Estimates for ideal, clean interfaces

Task: estimate the ML-r2SCAN+rVV10 result for P-3m1 Co2AlSi2(11-20) on I4/mcm Hf2Si(001).
Answer: ideal work of separation 3.99 J/m²

Task: estimate the ML-r2SCAN+rVV10 result for Rh(111) (Fm-3m) on a ZrS2(0001) (P-3m1) substrate (remark: this method failed a lab check: work of separation).
Answer: ideal work of separation 1.57 J/m²